Neural-network predictions for materials that may not exist (not calculations)

compound; symmetry; case; functional; remark; result
orthorhombic Sr₄Cu₂O₇; P2₁2₁2; -; ML-r2SCAN+rVV10; -; bulk modulus 106 GPa
InAs₀.₉₃₇₅Sb₀.₀₆₂₅/AlSb heterojunction (substrate: GaAs(110)); -; -; ML-HSE06 + SOC; this method failed a lab check; hole barrier from the first layer into the second -0.2 eV
rhombohedral Ga₃Te₄; R3̄m; neutral vacant Ga site (Va(Ga)), Ga-rich; ML-r2SCAN+rVV10; -; defect formation energy 0.6 eV
La₀.₅Y₀.₅Al₀.₂₅In₀.₇₅O₃/PbSnO₃ heterojunction (substrate: SrTiO₃(001)); -; -; an ML model of a dielectric-dependent hybrid + SOC; this method failed a lab check; electron barrier from the first layer into the second -1.8 eV